Machine-learning estimates, not calculations

Within ML-predicted HSE06, a nearest-neighbor pair of Ge replacing a Si atom and Al substituting for Si in ZrSiO4 (I41/amd) is found to have a binding energy associated with Al_Si(+1) + Ge_Si(0) → Al_Si–Ge_Si(+1) of 0.2 eV.
The Cl_O-Mo_Cu complex in cuprite Cu2O was studied in ML-estimated HSE06, where its binding energy of the 0 complex equals 0.88 eV.